Estimates for ideal, clean interfaces

surrogate r2SCAN+rVV10 gives Cmcm Pd3Te2(010) on I41/a BaWO4(001) (remark: this method failed a lab check: work of separation) a W_sep of 0.56 J/m^2.
surrogate r2SCAN+rVV10 gives tetragonal MnGa (001) deposited on L12 VRh3 (110) a W_sep of 4.78 J/m^2.
surrogate r2SCAN+rVV10 predicts that ε-Cu15Si4 (100) deposited on bcc Nb (110) has a W_sep of 3.93 J/m^2.
surrogate r2SCAN+rVV10 gives cubic LuS (100) deposited on tetragonal InGaSb2 (100) [zincblende (110)] (remark: this method failed a lab check: work of separation) a W_sep of 1.03 J/m^2.
surrogate r2SCAN+rVV10 predicts that CsCl-type TbZn (110) deposited on rhombohedral InBO3 (10-11) (remark: this method failed a lab check: work of separation) has a W_sep of 2.59 J/m^2.
surrogate r2SCAN+rVV10 predicts that Cu (111) on a LaGaO3 (010) substrate (remark: this method failed a lab check: a work of adhesion's change between two substrates) has a W_sep of 1.96 J/m^2.
surrogate r2SCAN+rVV10 predicts that Ta (110) on a quartz-type GeO2 (0001) substrate (remark: this method failed a lab check: a work of adhesion's change between two substrates) has a W_sep of 2.11 J/m^2.
surrogate r2SCAN+rVV10 gives P-6m2 WC(10-10) on Pm-3m Fe4N(111) a W_sep of 5.45 J/m^2.
surrogate r2SCAN+rVV10 predicts that Im-3m Ta(100) on Fm-3m Rh2P(111) has a W_sep of 4.43 J/m^2.
surrogate r2SCAN+rVV10 gives CuPd(110) on B-ended MgB2(10−14) (aluminium diboride structure) (remark: this method has passed no lab check, and failed one on pairs that react) a W_sep of 2.94 J/m^2.
surrogate r2SCAN+rVV10 predicts that trigonal NiTe2 (0001) deposited on bcc Ta (100) has a W_sep of 2.89 J/m^2.
surrogate r2SCAN+rVV10 predicts that Ca(111) on HfC(001) (rock salt structure) (remark: this method has passed no lab check, and failed one on pairs that react) has a W_sep of 1.7 J/m^2.
surrogate r2SCAN+rVV10 gives hexagonal CuScO2 (10-10) deposited on cubic BP (111)A a W_sep of 1.23 J/m^2.
surrogate r2SCAN+rVV10 predicts that Pm-3m MgPd(100) on P42/nmc HfO2(001) (remark: this method failed a lab check: work of separation) has a W_sep of 1.42 J/m^2.
surrogate r2SCAN+rVV10 predicts that P63/mmc SrCuAs(0001) on P-3m1 HfS2(0001) has a W_sep of 0.97 J/m^2.
surrogate r2SCAN+rVV10 gives P21/c Pd7Se2(10-1) on Pmmn Cu3Sn(001) a W_sep of 2.54 J/m^2.